| Compound | Theory | Remark | Valence offset (film less substrate) [eV] |
|---|---|---|---|
| InSb (110) (F$\bar{4}$3m)/Pr$_{2}$O$_{3}$ (0001) (P$\bar{3}$m1) heterostructure, coincidence cell 2 | ML-r2SCAN+rVV10 with HSE06 band edges | 4f levels left out | 2.62 |